Estimates, from a fitted model

# ML-estimated θ_D [K]; ML-estimated enthalpy of formation [eV/atom]; ML-estimated compression modulus [GPa]; ML-estimated fusion temperature [K]
AgIr$_2$Au is 251 0.22 225 1615
ZnTiRu2Sb2 is 320 -0.42 135 1490
BaNi$_5$As$_3$ is 311 -0.55 109 1401
LaCr$_4$P$_{12}$ is 560 -0.53 121 1521
Er$_3$Ag$_4$Ge$_4$ is 290 -0.54 94 1568
Y0.06Er0.94 is 189 -0.09 44.2 1667
Ga$_3$Ir$_7$ is 268 -0.26 281 1701
Yb3MnPd is 161 -0.39 44.6 952
Li$_4$TiZr$_2$Sb$_4$ is 297 -0.73 62 1522
TiAlPd$_2$ is 256 -0.70 155 1727
Sr$_6$Co$_4$NiO$_{13}$ is 364 -2.25 125 1688
Na$_3$MoF$_9$ is 306 -2.82 28.8 654
LaSi$_2$Sn$_4$Rh is 261 -0.51 83 1223
LaPt$_{1.08}$Si$_{0.92}$ is 229 -1.16 131 1912
PdOTe is 226 -0.54 82 1109
NaLiCa$_3$Se$_2$S$_2$ is 329 -1.99 45.4 1598
PIr2B2 is 292 -0.37 240 1620
Cu$_4$P$_9$Pr$_3$Y is 345 -0.96 95 1470
BaZn2Bi2 is 182 -0.49 42.6 1099
CoSn3 is 273 -0.11 89 957
SmBiSSeO (P4/nmm) is 217 -1.81 69 1411
LaTaIr is 184 -0.56 126 1932
Tl$_2$Mo$_6$S$_6$ is 216 -0.61 47.0 1289
NbHg$_2$B$_2$ (Cc) is 293 -0.25 134 1434